Estimated by a model fitted to DFT

Formula	Method	Remark	Separation work [J/m^2]
trigonal Ni$_2$In$_3$(10-10)/tetragonal YSi$_2$(001) stack	ML-predicted r²SCAN+rVV10	-	2.42
R-3m Y2C(0001) on Fm-3m SrS(100)	ML-predicted r²SCAN+rVV10	this method failed a lab check: work of separation	0.62
rhombohedral LaSb$_5$O$_{12}$(10-14)/cubic Cs$_2$SnCl$_6$(110) stack	ML-predicted r²SCAN+rVV10	-	0.35
cubic LiZn(110)/cubic LaTe(100) stack	ML-predicted r²SCAN+rVV10	-	1.01